A fitted model's guesses for possibly hypothetical materials.

formula, space group, system, method, remark, result
TmTa5B12, Immm, "neutral tantalum monovacancy, Ta-rich", ML-r²SCAN, -, formation energy E_f 1.9 eV
GaAs/Hg0.6875Cd0.3125S on InAs(110), -, -, ML-HSE06 + SOC, this method failed a lab check, band offset CBM(second layer) − CBM(first layer) -0.3 eV
ZrCu7Pt7Rh5Au42, Fm-3m, -, ML-r²SCAN, -, predicted band gap 0.0 eV
"β-Ga2O3/β-Al1.25Ga0.75O3, pseudomorphic on β-Lu2O3(001)", -, -, an ML model of a dielectric-dependent hybrid + SOC, this method failed a lab check, band offset VBM(first layer) − VBM(second layer) 0.2 eV